However they are worded, all statements below give machine-learned estimates of the named method's results, not calculations or measurements. Some random noise has been added.

ML-predicted r2SCAN+rVV10 puts the relaxed film-substrate work of separation for a layer of Pt(111) on a substrate of Pt-ended delafossite-type PtCoO2(0001) with C at a coverage of 0.14 ML sandwiched between them (remark: this method has passed no lab check, and failed one on pairs that react) at about 4.8 J/m².
Method: ML-predicted r2SCAN+rVV10; property: impurity-modified work of separation; structure: Ta(110) bonded to corundum-type Al2O3(11-20) with F at 5.6 atoms per nm² in between (remark: this method failed a lab check: a work of adhesion's change between two substrates); value: 2.4 J/m².
Within ML-predicted r2SCAN+rVV10, the work of separation after relaxation for the CuAu(101)-on-YOF(0001) (rhombohedral oxyfluoride structure) interface carrying B at a dose of 4.8e14 cm^-2 (remark: this method failed a lab check: a work of adhesion's change between two substrates) comes to 0.5 J/m2.
In the ML-predicted r2SCAN description of Rh(111) deposited over F at a dose of 7.4e14 cm^-2 on SrHfO3(001) (orthorhombic perovskite structure) (remark: not checked against measurements), the separation energy per unit area (after relaxation, impurity kept on the side that minimizes the energy) is about 2.00 J/m².
For the interface between Cu(111) and Ta-ended TaN(0001) (tungsten carbide structure) containing an amount of Mg equivalent to 2/3 ML (remark: this method has passed no lab check, and failed one on pairs that react), the ML-predicted r2SCAN+rVV10 relaxed work of separation (cost per unit area of detaching the film, with the impurity on the more favourable face) is 2.57 J/m2.
For the relaxed work of separation for an interface holding 7.1 B atoms per square nanometre between Nb(110) and rock salt-type MgO(001) (remark: this method failed a lab check: a work of adhesion's change between two substrates), the ML-predicted r2SCAN+rVV10 value is 1.16 J/m².
We report the ML-predicted r2SCAN+rVV10 work of separation after relaxation for Ir(001) on TiN(001) (rock salt structure) with 3.7 H atoms per square nanometre between them (remark: this method has passed no lab check, and failed one on pairs that react) as 2.8 J/m2.
For reference, the ML-predicted r2SCAN work of separation after relaxation for K(110) bonded to B-ended CuAl2-type Ta2B(001) with N impurities at 1.3e15 cm⁻² in between (remark: not checked against measurements) is about 1.38 J/m2.
In ML-predicted r2SCAN+rVV10, the work of separation after relaxation associated with the Fe(110)/Sc2O3(110) (bixbyite structure) stack with Cl at a dose of 1.0e15 cm^-2 between the layers (remark: this method failed a lab check: a work of adhesion's change between two substrates) is 0.5 J/m².
We report the ML-predicted r2SCAN+rVV10 work of separation for TiO2(101) (rutile structure) coated with Rh(111), with Cl at 3.0 atoms per nm² at the boundary (remark: this method failed a lab check: a work of adhesion's change between two substrates) as 0.6 J/m².
With ML-predicted r2SCAN, the relaxed separation work for the Co(0001)/X2 oxyorthosilicate-type Y2SiO5(-111) stack with 11.9 C atoms per square nanometre between the layers (remark: not checked against measurements) is 0.7 J/m².
Our ML-predicted r2SCAN+rVV10 estimate of the relaxed film-substrate work of separation for Mg(0001) on B-ended aluminium diboride-type MgB2(0001) with 10.5 atoms/nm² of Ti between them (remark: this method has passed no lab check, and failed one on pairs that react) is 2.7 J/m².
ML-predicted r2SCAN+rVV10 puts the work of separation after relaxation for the Pt(001)/Li-ended γ-LiAlO2-type LiAlO2(101) stack with Si at 4.0 atoms per nm² between the layers (remark: this method failed a lab check: a work of adhesion's change between two substrates) at 1.8 J/m².
